ML estimates for possibly hypothetical materials (not calculations)

Co(SeO₄)F in R32, no. 155, at 300 K
functional: ML-r²SCAN+U
lattice thermal conductivity of a polycrystal with 100 nm grains: 3.37 W/m-K

Ca₂Ti₇O₁₆ in R3̄, no. 148, at 300 K
functional: ML-r2SCAN
lattice thermal conductivity of a polycrystal with 100 nm grains: 2.60 W/m-K

C₈H₁₀ClN₃O in P1̄, no. 2, at 300 K
functional: ML-r2SCAN
lattice thermal conductivity of a polycrystal with 100 nm grains: 1.53 W/m-K

YCr₂Se₄ in C2/c, no. 15, at 300 K
functional: ML-r²SCAN+rVV10
lattice thermal conductivity of a polycrystal with 100 nm grains: 1.90 W/m-K

BaY2As6O20 in P-1, at 300 K
functional: ML-r2SCAN
lattice thermal conductivity of a polycrystal with 100 nm grains: 1.13 W/m-K

ZnSn(BO₃)₂ in R3̄, no. 148, at 300 K
functional: ML-r²SCAN+U
lattice thermal conductivity of a polycrystal with 100 nm grains: 6.5 W/m-K

Fr₂Cs₃KAg₃Sb₃ in Cc, no. 9, at 300 K
functional: ML-r²SCAN+rVV10
lattice thermal conductivity of a polycrystal with 100 nm grains: 0.330 W/m-K

AcV₈Bi₇O₃₂ in P1̄, no. 2, at 300 K
functional: ML-r2SCAN
lattice thermal conductivity of a polycrystal with 100 nm grains: 0.97 W/m-K